Neural-network predictions (not calculations).

[ML-r2SCAN] V2IrSe4 in C2/m: K/G = 1.6
[ML-r2SCAN] RuLa8Ge2 in C2/m: perceptual lightness L* = 80
[ML-r2SCAN] Rh5YGe2 in Immm: ε2 at 0.75 eV excluding the intraband (Drude) term = 53
[ML-DD-r2SCANH with spin-orbit coupling] AlLuSiB2O8 in P2_1: difference between the lowest direct and fundamental band gaps (E_dir − Eg) in DD-r2SCANH = 0.10 eV